Estimated by a model fitted to DFT

Calculations on V(110) (Im-3m)/MnSb(10-10) (P63/mmc) with surrogate r2SCAN+rVV10 yield a work of separation of 3.39 J m-2. With surrogate r2SCAN+rVV10, we obtain for CuBr(100) (F-43m)/ZnGa2O4(100) (Fd-3m) a work of separation of 1.15 J m-2. Calculations on MoO2(010) (P21/c)/Y2C(0001) (R-3m) with surrogate r2SCAN+rVV10 yield a work of separation of 3.26 J m-2. With surrogate r2SCAN+rVV10, we obtain for LaNbO4(010) (C2/c)/P(010) (Cmce) a work of separation of 0.34 J m-2. With surrogate r2SCAN+rVV10, we obtain for RbF(100) (Fm-3m)/LaSF(001) (P4/nmm) a work of separation of 0.31 J m-2. Calculations on NiSi(111) (Pnma)/SrS2(001) (I4/mcm) with surrogate r2SCAN+rVV10 (remark: this method failed a lab check: work of separation) yield a work of separation of 2.14 J m-2. With surrogate r2SCAN+rVV10, we obtain for Cu(110) (Fm-3m)/Nb3Si2(100) (P4/mbm) a work of separation of 3.75 J m-2. Calculations on SiO2(10-11) (P3221)/GaSe(0001) (P-6m2) with surrogate r2SCAN+rVV10 yield a work of separation of 0.32 J m-2. With surrogate r2SCAN+rVV10, we obtain for Zr(0001) (P63/mmc)/Mo3Si(110) (Pm-3n) a work of separation of 4.36 J m-2. Calculations on Co2MnSi(111) (Fm-3m)/Hf5Al3N(0001) (P63/mcm) with surrogate r2SCAN+rVV10 yield a work of separation of 4.33 J m-2. Calculations on Fd-3m LuRh2(100) on Fm-3m TbAs(100) with surrogate r2SCAN+rVV10 yield a work of separation of 2.37 J m-2. With surrogate r2SCAN+rVV10, we obtain for Hf(0001) bonded to V2C(111) (remark: this method has passed no lab check, and failed one on pairs that react) a work of separation of 4.23 J m-2. Calculations on Fm-3m Rb2Se(111) on R-3m Ba3V2O8(0001) with surrogate r2SCAN+rVV10 yield a work of separation of 0.79 J m-2. With surrogate r2SCAN+rVV10, we obtain for Nb3Si2(100) (P4/mbm)/NiSi(001) (Pnma) a work of separation of 3.43 J m-2. With surrogate r2SCAN+rVV10, we obtain for LaMg3(100) (Fm-3m)/NbRh3(110) (Pm-3m) a work of separation of 3.99 J m-2. With surrogate r2SCAN+rVV10, we obtain for HfSi(110) (Pnma)/Sc2C(01-11) (P-3m1) a work of separation of 2.46 J m-2. Calculations on Y(0001) bonded to quartz-type SiO2(0001) with surrogate r2SCAN+rVV10 (remark: this method failed a lab check: a work of adhesion's change between two substrates) yield a work of separation of 0.37 J m-2. With surrogate r2SCAN+rVV10, we obtain for PdSi(111) (Pnma)/Ga(111) (Cmce) a work of separation of 2.07 J m-2. Calculations on Ru(0001) (P63/mmc)/HoTl(110) (Pm-3m) with surrogate r2SCAN+rVV10 yield a work of separation of 3.42 J m-2. With surrogate r2SCAN+rVV10, we obtain for R-3m PtCoO2(01-12) on P-6m2 TaN(10-10) a work of separation of 2.4 J m-2. With surrogate r2SCAN+rVV10, we obtain for Ni2B(211) (I4/mcm)/NbP(001) (I41md) a work of separation of 4.68 J m-2. With surrogate r2SCAN+rVV10, we obtain for SiC(111)A (F-43m)/CuGaO2(01-12) (R-3m) a work of separation of 2.38 J m-2. Calculations on TaB(001) (Cmcm)/BaAgP(10-12) (P63/mmc) with surrogate r2SCAN+rVV10 (remark: this method failed a lab check: work of separation) yield a work of separation of 2.22 J m-2. Calculations on NbSb2(001) (C2/m)/PdHg(101) (P4/mmm) with surrogate r2SCAN+rVV10 yield a work of separation of 2.21 J m-2.